Estimates, from a fitted model

Columns: ML-estimated linear thermal expansion coefficient [10⁻⁶ K⁻¹]; ML-estimated room-temperature thermal conductivity [W/m·K]; ML-estimated highest phonon frequency [cm^-1]; ML-estimated enthalpy of formation [eV/atom]; ML-estimated bulk modulus K [GPa]
Ti4AlPb3 = 13.0 2.28 329 -0.28 101
Li2Ni2TeO6 = 16.0 3.51 713 -1.6 120
AlYPbO4 = 8.1 2.41 781 -2.9 97
rhombohedral Sn2Ni2PdMg (R3m, rhombohedral) = 14.3 33.8 286 -0.42 113
Mo0.33V0.67 = 7.3 48.4 317 -0.10 216
NbN2 = 5.0 31.4 841 -0.73 337
Co2N0.6305Yb0.0195C0.27 = 12.4 3.69 801 0.01 223
LaCr0.98Mg0.02O3 = 9.0 4.93 711 -3.2 185
LiBSF2 = 25.3 2.66 1288 -2.3 20.6
Sr6Sm2Ti4O17 (P63/mmc) = 10.2 1.89 789 -3.5 132
TiRu0.2Fe0.8H1.9 = 12.2 12.3 1197 -0.36 161
Ca2ZnTe2O6P2 = 13.2 1.55 1029 -2.4 56
PdNiSeS6 = 14.5 4.84 468 -0.23 33.1
La1.86Y0.14O3 = 10.7 2.77 548 -3.7 117
rhombohedral TmBr3 (R-3, rhombohedral) = 23.8 1.36 212 -2.2 16.1
In0.94Ga0.06As = 5.4 10.7 233 -0.29 59